Estimates for ideal, clean interfaces

## hexagonal Ni3N(10-11)/hexagonal Zr(0001) interface
ML-r2SCAN+rVV10 results
work of separation (WoS): 4.8 J/m^2